Predictions of a model fitted to DFT for materials that may not exist (not calculations).

Task: estimate the ML-HSE06 result for Te_Ge in cubic Ge (Fd3̄m, No. 227) (remark: further charges may be stable).
Answer: transition level above valence band (+1/0) 0.76 eV